compound  theory  remark  predicted gap with tail states [eV]
melt-quenched amorphous Si20.9Ta9.3Y1.9O67.9  ML-HSE  a learned potential made the glass  5.2